Estimates for ideal, clean interfaces

Fm3̄m strontium selenide (100)/P6₃/mmc gallium(II) sulfide (0001) junction by ML-estimated r2SCAN+rVV10 -> work of separation 0.27 J/m2
P4mm barium titanate (110)/P4̄m2 AlInAs₂(112) [zincblende (110)] junction by ML-estimated r2SCAN+rVV10 -> work of separation 1.37 J/m2
Pm3̄m HfIr₃(111)/Fm3̄m dysprosium dihydride (111) junction by ML-estimated r2SCAN+rVV10 -> work of separation 3.04 J/m2
Pm3̄m CuAu₃(110)/P4/mmm CuAu(101) junction by ML-estimated r2SCAN+rVV10 -> work of separation 2.39 J/m2
P3̄m1 zirconium ditelluride (0001)/P4̄2₁m barium trisulfide (101) junction by ML-estimated r2SCAN+rVV10 (remark: this method failed a lab check: work of separation) -> work of separation 0.32 J/m2
scandium(0001)/lithium phosphate (110) by ML-estimated r2SCAN+rVV10 (remark: this method failed a lab check: a work of adhesion's change between two substrates) -> work of separation 0.91 J/m2
R3̄ chromium triiodide (0001)/P3̄m1 CaZn₂As₂(0001) junction by ML-estimated r2SCAN+rVV10 -> work of separation 0.38 J/m2
Pm3̄m PdCu₃(111)/P6₃/mmc carbon(0001) junction by ML-estimated r2SCAN+rVV10 -> work of separation 0.49 J/m2
Pm-3m ZrRh3(100) on P42/nmc HfO2(001) by ML-estimated r2SCAN+rVV10 (remark: this method failed a lab check: work of separation) -> work of separation 2.23 J/m2
P6/mmm MgB2(10-11) on R-3m Bi2Te2Se(0001) by ML-estimated r2SCAN+rVV10 (remark: this method failed a lab check: work of separation) -> work of separation 0.58 J/m2
Pm3̄m TmTl(110)/C2/m barium bismuthate (111) junction by ML-estimated r2SCAN+rVV10 (remark: this method failed a lab check: work of separation) -> work of separation 3.68 J/m2
P2₁/c Co₂Al₉(101)/R3̄ chromium tribromide (0001) junction by ML-estimated r2SCAN+rVV10 (remark: this method failed a lab check: work of separation) -> work of separation 0.44 J/m2
P6₃mc indium nitride (101̄0)/Cmcm BaPdS₂(010) junction by ML-estimated r2SCAN+rVV10 -> work of separation 1.67 J/m2
Fm3̄m gold(110)/P3₁21 beryllium fluoride (101̄0) junction by ML-estimated r2SCAN+rVV10 (remark: this method failed a lab check: work of separation) -> work of separation 0.44 J/m2
Pnnm nickel diantimonide (010)/I4/mcm cobalt distannide (100) junction by ML-estimated r2SCAN+rVV10 -> work of separation 1.22 J/m2
scandium(0001)/hafnium nitride (001) by ML-estimated r2SCAN+rVV10 (remark: this method has passed no lab check, and failed one on pairs that react) -> work of separation 2.85 J/m2
P4̄m2 CdZnTe₂(001) [zincblende (100)]/I4/mcm rubidium azide (101) junction by ML-estimated r2SCAN+rVV10 -> work of separation 0.39 J/m2
P6222 CrSi2(10-10) on Fm-3m KCl(100) by ML-estimated r2SCAN+rVV10 -> work of separation 0.75 J/m2
Fm3̄m silver(110)/F4̄3m gallium arsenide (100) junction by ML-estimated r2SCAN+rVV10 (remark: this method failed a lab check: work of separation) -> work of separation 1.43 J/m2
P6₃/mmc technetium(0001)/P6₃/mmc lanthanum(0001) junction by ML-estimated r2SCAN+rVV10 -> work of separation 3.24 J/m2
gallium(010)/tetragonal zirconia-type hafnium oxide (001) by ML-estimated r2SCAN+rVV10 (remark: this method failed a lab check: a work of adhesion's change between two substrates) -> work of separation 0.9 J/m2
Pm3̄m BaNbO₃(110)/P6̄2m Pd₂Ge(101̄0) junction by ML-estimated r2SCAN+rVV10 -> work of separation 1.43 J/m2
P4/mcc niobium tetratelluride (111)/P6₃/mmc osmium(0001) junction by ML-estimated r2SCAN+rVV10 -> work of separation 2.45 J/m2
P2₁3 PdGa(111)/Fm3̄m palladium(111) junction by ML-estimated r2SCAN+rVV10 -> work of separation 3.35 J/m2
P2/c indium niobate (010)/P4₁2₁2 silica(001) junction by ML-estimated r2SCAN+rVV10 -> work of separation 2.72 J/m2
Pnma dicobalt silicide (100)/Fm3̄m lead(100) junction by ML-estimated r2SCAN+rVV10 -> work of separation 2.71 J/m2
Fddd titanium digermanide (010)/P6₃/mmc sodium phosphide (101̄0) junction by ML-estimated r2SCAN+rVV10 (remark: this method failed a lab check: work of separation) -> work of separation 0.92 J/m2
Pnma dicobalt silicide (001)/Fm3̄m lithium iodide (100) junction by ML-estimated r2SCAN+rVV10 (remark: this method failed a lab check: work of separation) -> work of separation 0.62 J/m2
Cmcm scandium digermanide (021)/Pnnm ruthenium diarsenide (010) junction by ML-estimated r2SCAN+rVV10 (remark: this method failed a lab check: work of separation) -> work of separation 1.76 J/m2
Fm3̄m yttrium antimonide (100)/Pm3̄m LaCd(100) junction by ML-estimated r2SCAN+rVV10 -> work of separation 1.4 J/m2
C2/c Cu₆Sn₅(100)/R3̄m SrZrN₂(101̄4) junction by ML-estimated r2SCAN+rVV10 (remark: this method failed a lab check: work of separation) -> work of separation 1.26 J/m2
R3̄ zinc metagermanate (0001)/C2/m indium germanate (110) junction by ML-estimated r2SCAN+rVV10 -> work of separation 0.73 J/m2